Learned estimates of DFT results for known or invented materials (not first-principles results):

Q: What does ML-HSE06 give for ZrFe$_{3}$Br$_{6}$Cl$_{6}$ (space group Cm)?
A: The electronic permittivity is 3.50.

Task: estimate the ML-r2SCAN and r2SCAN+rVV10 result for K$_{2}$HfAlP$_{3}$ (space group P-1).
Answer: electronic permittivity 6.72

Task: estimate the ML-HSE06 result for Y$_{2}$Be$_{2}$MnSi$_{2}$O$_{10}$ (space group I4$_{1}$/a).
Answer: electronic permittivity 3.36

Task: estimate the ML-HSE06 result for C$_{9}$H$_{10}$CuN$_{6}$O (space group P-1).
Answer: electronic permittivity 2.85

Q: What does ML-r2SCAN+U and HSE06 give for BaMgFeF$_{7}$ (space group Cc)?
A: The electronic permittivity is 2.30.

Task: estimate the ML-r²SCAN result for CaZrGeO5 (space group P-1).
Answer: electronic permittivity by r2SCAN 3.64

Task: estimate the ML-HSE06 result for sodium orthophosphate (Na$_{3}$PO$_{4}$) (space group Pnma).
Answer: electronic permittivity 2.23

Task: estimate the ML-r²SCAN result for double perovskite La$_{2}$MgGeO$_{6}$.
Answer: electronic permittivity 4.34

Q: What does ML-HSE06 give for MgZn2Te2S (space group P-3m1)?
A: The electronic permittivity is 6.98.

Q: What does ML-r²SCAN give for Bi$_{2}$(TiO$_{3}$)$_{3}$ (space group F222)?
A: The electronic permittivity is 6.13.

Q: What does ML-HSE06 give for MgTiMoO$_{6}$ (space group P4$_{2}$nm)?
A: The electronic permittivity is 5.45.

Task: estimate the ML-HSE06 result for Ag$_{2}$CuPSe$_{4}$ (space group I-4).
Answer: electronic permittivity 8.2

Q: What does ML-HSE06, on the structure from r2SCAN+U give for Ti2GeO5 (space group P4/nmm)?
A: The electronic permittivity is 4.41.

Task: estimate the ML-r²SCAN result for Cs$_{2}$Cr$_{3}$Te$_{4}$ (space group Fmm2).
Answer: electronic permittivity by r2SCAN 6.39

Task: estimate the ML-r²SCAN result for Li3Al(SbO3)2 (space group P-1).
Answer: electronic permittivity 3.77

Task: estimate the ML-r²SCAN result for gold sesquioxide (Au$_{2}$O$_{3}$) (space group P4$_{2}$/m).
Answer: electronic permittivity by r2SCAN 7.73

Task: estimate the ML-r2SCAN and PBEsol+U result for ordered GeTe$_{0.2}$Se$_{0.8}$ (space group Cm).
Answer: electronic permittivity 31.7

Task: estimate the ML-HSE06 result for Sr32Al2Cr2Se37 (space group Pm-3m).
Answer: electronic permittivity 4.79

Q: What does ML-HSE06 give for GeSe$_{2}$O$_{5}$ (space group C2/c)?
A: The electronic permittivity is 3.42.

Q: What does ML-HSE06 give for CsGaSe$_{3}$ (space group R-3)?
A: The electronic permittivity is 4.47.

Q: What does ML-HSE06, on the structure from r2SCAN+U give for MgScMn$_{2}$Bi$_{3}$O$_{10}$ (space group Cm)?
A: The electronic permittivity is 5.25.

Q: What does ML-r²SCAN give for Ti$_{3}$SnPb$_{4}$O$_{16}$ (space group R-3m)?
A: The electronic permittivity by r2SCAN is 6.42.

Task: estimate the ML-HSE06 result for CsTa3S12Se2 (space group P-3m1).
Answer: electronic permittivity 5.93

Task: estimate the ML-HSE06 result for Sr$_{2}$GaSbS$_{5}$ (space group Pnma).
Answer: electronic permittivity 5.65

Task: estimate the ML-r²SCAN result for BiLiSe2 (space group P3m1).
Answer: electronic permittivity by r2SCAN 9.3

Q: What does ML-HSE06 give for RaLa$_{6}$Mn$_{3}$W$_{3}$O$_{19}$ (space group P-1)?
A: The electronic permittivity is 5.07.

Q: What does ML-r²SCAN give for ZnAlPSe (space group R3m)?
A: The electronic permittivity is 6.81.

Q: What does ML-HSE06 give for HfMgRuPb$_{3}$O$_{9}$ (space group P-1)?
A: The electronic permittivity is 7.32.

Task: estimate the ML-HSE06 result for NH4AlF4 (space group P42/mbc).
Answer: electronic permittivity 2.03

Task: estimate the ML-HSE06 result for Ca$_{3}$Zn$_{2}$V$_{3}$O$_{12}$ (space group I4$_{1}$/acd).
Answer: electronic permittivity 3.89

Q: What does ML-HSE06 give for LaV(AsO4)2 (space group C2/m)?
A: The electronic permittivity is 3.41.

Q: What does ML-r2SCAN+rVV10 and PBEsol+U give for MnN2S2 (space group P-1)?
A: The electronic permittivity is 10.4.